compound	space group	method	r2SCAN band gap with spin-orbit coupling [eV]
TlCdRhCl6	P312	ML-r²SCAN + spin-orbit coupling	1.82
H2Li4N5NaO	P2_1/c	ML-r²SCAN + spin-orbit coupling	3.79
CsP2Se7Y	R-3m	ML-r²SCAN + spin-orbit coupling	1.44
K3Ni2Pd4Se9	P-1	ML-r²SCAN + spin-orbit coupling	0.43
BaBrCdP	R-3m	ML-r²SCAN + spin-orbit coupling	1.37
Mg15S8Se8Sn	R3m	ML-r²SCAN + spin-orbit coupling	1.53
CsRbPdSb2	Cmcm	ML-r²SCAN + spin-orbit coupling	0.90
C16H30Br4O2S2	P-1	ML-r²SCAN + spin-orbit coupling	3.37
InRbTe	C2/m	ML-r²SCAN + spin-orbit coupling	0.72
Ca4GeN4	P2_1/c	ML-r²SCAN + spin-orbit coupling	1.84
Ge3N5Y	P-6m2	ML-r²SCAN + spin-orbit coupling	1.92
AgF12K2Rh3	R-3m	ML-r²SCAN + spin-orbit coupling	1.45
BaO8Si2U	Cmcm	ML-r²SCAN + spin-orbit coupling	2.37
H6NaRuY	F-43m	ML-r²SCAN + spin-orbit coupling	2.79
K8O6Zr	C2/m	ML-r²SCAN + spin-orbit coupling	2.27
C10H10Br2Cu2As2	P-1	ML-r²SCAN + spin-orbit coupling	2.23